At the ML-r2SCAN with HSE06 band edges level, the VNi2Ga/β-Ga2O3(-201) interface (remark: this method failed a lab check) shows an electron barrier of 0.24 eV.
According to ML-r2SCAN with HSE06 band edges, the Hf5Si3/Si(110) interface, with Al segregation (remark: this method failed a lab check) has an electron barrier of 0.41 eV.